Machine-learning estimates, not calculations

| Crystal | Symmetry | System | Method | Remark | Result |
|---|---|---|---|---|---|
| α-Al2O3 | - | scandium substituting for aluminum next to substitutional yttrium on the aluminum sublattice | ML-estimated HSE06 | - | binding energy, neutral complex from neutral partners 0.11 eV |
| Cu2O | Pn-3m | La on Cu's site next to a vacancy of O | ML-HSE06 | - | binding energy of the neutral pair 0.55 eV |
| HfO2 | - | diffusing Ni interstitials in charge state +1, polar orthorhombic | ML-predicted r2SCAN | - | long-range migration barrier 1.66 eV |
| zinc-blende InP | - | interstitial Mn atom and one Ti atom in place of a host In atom side by side | ML-estimated HSE06 | shallow levels aren't counted | +2/+1 level, VBM-referenced 0.66 eV |
| TaN | P-6m2 | vacancy-mediated In diffusion, WC-type, on N's site, paired with a vacancy of N | ML-predicted r2SCAN | - | kinetic barrier to long-range diffusion 5.29 eV |
| bixbyite In2O3 | - | complex of a Ga_O substitution and Hf at an In site | ML-predicted HSE06 | shallow levels aren't counted | location of ε(+6/+4) above the valence band edge 1.06 eV |
| α-quartz SiO2 | - | F on O's site next to S on O's site | ML-HSE06 | - | E_B (neutral) 0.53 eV |
| tetragonal rutile SnO2 | - | nearest-neighbour configuration of the Mn-on-Sn substitution and a single In atom replacing Sn | ML-HSE06 | shallow levels aren't counted | 0/-1 ionization level above the VBM 1.53 eV |
| zinc-blende ZnSe | - | single Co interstitial as a nearest neighbour of substitutional Li on the Zn site | estimated HSE06 | - | pair binding energy (Li_Zn(-1) + Co_i(+2) → Li_Zn–Co_i(+1)) 1.1 eV |
| BAs | - | B-site Sb with an adjacent B vacancy, q = -1, zinc-blende | ML-predicted HSE06 | - | activation energy for migration 3.96 eV |
| α-SnO | P4/nmm | nearest-neighbour pair of the Te-on-O substitution and Ti substituting for Sn | ML-predicted HSE06 | - | binding energy (Fermi level at the conduction band's bottom) 0.19 eV |
| rock-salt MgO | - | nearest-neighbor pair of a S_O substitution and sodium at a magnesium site | ML-predicted HSE06 | - | defect-pair binding energy for Na_Mg(0) + S_O(+3) → Na_Mg–S_O(+3) 2.29 eV |
| tetragonal SrTiO3 | - | Ag_Ti-Na_Sr pair | estimated HSE06 | - | association energy for Ag_Ti(-3) + Na_Sr(-1) → Ag_Ti–Na_Sr(-4) -0.21 eV |
| HfZrO4 | Pc | Ga on the Zr sublattice and interstitial O side by side, an ordered alloy | ML-HSE06 | shallow levels aren't counted | transition level above valence band (+1/-1) 1.29 eV |
| ZnTe | F-43m | -1 state of Ga atom at an interstitial site, zinc-blende | ML-predicted HSE06 | - | long-range migration barrier 0.95 eV |
| fluorite CaF2 | - | Ge on the Ca site next to O in place of one F atom | estimated HSE06 | shallow levels aren't counted | transition level above valence band (-1/-3) 8.36 eV |
| bulk hexagonal BN | - | nitrogen in place of one boron atom beside iodine on the nitrogen site | surrogate HSE06 | - | binding energy (positive if they attract) (I_N(0) + N_B(0) → I_N–N_B(0)) 3.43 eV |
| C | Fd-3m | Sb on interstitial sites with charge -1, diamond-cubic | estimated r2SCAN | - | activation energy for migration 5.6 eV |
| bixbyite Y2O3 | - | complex of N occupying one O site and the Ni_i defect at nearest-neighbour separation | surrogate HSE06 | - | binding energy (positive if they attract) (between neutral defects) 1.62 eV |
| monoclinic ZrO2 | - | Li substituting for Zr directly beside the Ca_Zr substitutional defect | ML-predicted HSE06 | shallow levels aren't counted | ε(-1/-3) above the valence band maximum 1.63 eV |
| wurtzite ZnO | - | first-neighbour pair formed by In at a site normally held by Zn and a single C atom replacing O | ML-estimated HSE06 | - | reaction energy gain for C_O(+2) + In_Zn(+1) → C_O–In_Zn(+3) -0.74 eV |
| cubic AlAs | - | first-neighbour pair formed by one H atom in an interstitial position and Cl on the As sublattice | ML-HSE06 | - | reaction energy gain for Cl_As(0) + H_i(-1) → Cl_As–H_i(-1) 0.71 eV |
| In0.5Ga0.5As, with In and Ga in alternate (001) planes (the real alloy is mostly random) | - | beryllium atom occupying a gallium site beside boron substituting for indium | ML-estimated HSE06 | - | binding energy (positive if they attract) (between neutral defects) -0.11 eV |
| crystalline InGaZnO4, with Ga and Zn ordered in rows | - | nearest-neighbour configuration of substitutional Ti on the Ga site and interstitial Co | ML-HSE06 | - | binding energy, neutral complex from neutral partners -0.31 eV |
| 4H-carborundum | - | vanadium-for-silicon substitution next to a platinum-for-silicon substitution | estimated HSE06 | shallow levels aren't counted | transition level above valence band (+1/0) 0.84 eV |
| Si-I | - | Pd on Si's site next to Zn on Si's site | surrogate HSE06 | shallow levels aren't counted | ε(0/-1) − E_V 0.93 eV |
| monoclinic Ga2O3 | - | N_O substitutional defect and the La_Ga substitutional defect side by side | ML-estimated HSE06 | - | Fermi-level-dependent binding energy at the host's own trapped hole's level -0.62 eV |
| bixbyite Sc2O3 | - | Mn on Sc's site next to Sr on Sc's site | surrogate HSE06 | - | binding energy of the complex formed via Mn_Sc(+2) + Sr_Sc(0) → Mn_Sc–Sr_Sc(+2) 0.39 eV |
| wurtzite AlN | - | nearest-neighbour configuration of As on the N sublattice and the Sn_Al substitutional defect | ML-predicted HSE06 | shallow levels aren't counted | energy of the +1/-1 transition above the valence band top 4.29 eV |
| cubic ZnS | - | As replacing a Zn atom paired with an extra, interstitial C atom | estimated HSE06 | shallow levels aren't counted | position of the +3/+1 level above the VBM 0.16 eV |
| diamond-cubic Ge | Fd-3m | complex of the Zn-on-Ge substitution and a single N atom replacing Ge at nearest-neighbour separation | estimated HSE06 | - | binding energy for all-neutral constituents 1.72 eV |
| sphalerite-type CdTe | - | extra Fe atom between lattice sites paired with Sn occupying one Cd site at nearest-neighbour distance | estimated HSE06 | - | association energy for Sn_Cd(0) + Fe_i(0) → Sn_Cd–Fe_i(0) 0.34 eV |